Surrogate-model predictions

rhombohedral InSe(0001) with an orthorhombic YF₃(101) overlayer was studied in ML-r2SCAN+rVV10, where its work of separation equals 0.29 J/m².